Estimated by a model fitted to DFT

* cubic BAs [F-43m], Si on As's site next to interstitial Cr: surrogate hybrid DFT (HSE06) association energy for Si_As (q = -1) + Cr_i (q = +1) ⇌ (Si_As-Cr_i) (q = 0) (> 0 is attractive) 0.82 eV
* ordered Hf0.5Zr0.5O2 [Pc], Ca_Zr-Mg_Zr complex, modeled as an ordered alloy: estimated hybrid DFT (HSE06) association energy for Fermi level at the host's own trapped hole's level (> 0 is attractive) 1.2 eV